Values estimated by a neural network for possibly hypothetical materials (not first-principles results)

Sr2CrF6 in P42/mnm | ML-r2SCAN+U | electron band mass 1.8 mₑ
SrTi4N6 in Cmcm | ML-HSE06 with spin-orbit coupling where it matters, over all directions | electron band mass 0.9 mₑ
Ca7Hf4MgSe4O24 in P1 | ML-r2SCAN+U | electron band mass 1.6 mₑ
YScH2Cl4 in P-6m2 | ML-r2SCAN+rVV10 | electron band mass 5 mₑ
Li2BiGeO3N in Pmn21 | ML-DFT (r2SCAN) | electron band mass 0.6 mₑ
Ga4Re3Ge4Ir in I4mm | ML-DFT (r2SCAN) | electron band mass 0.7 mₑ
PtSb2S4 in P21/c | ML-r2SCAN+rVV10 | electron band mass 0.6 mₑ
GaFeSb2O8 in P21/m | ML-r2SCAN+U | electron band mass 0.5 mₑ
MnIn2GaO6 in P4/nmm | ML-r2SCAN+U | electron band mass 1.3 mₑ
C16H8F4I2N4 in P-1 | ML-r2SCAN+rVV10 | electron band mass 5 mₑ
Mg3B2N4 in P21/m | ML-DFT (r2SCAN) | electron band mass 0.4 mₑ
GdIn13Se21 in P4/n | ML-DFT (r2SCAN) | electron band mass 0.18 mₑ